Fe (110)/Ti-terminated Ti$_3$SiC$_2$ (0001) by ML-r2SCAN+rVV10 (remark: this method failed a lab check) → W$_{sep}$ 4.79 J m⁻²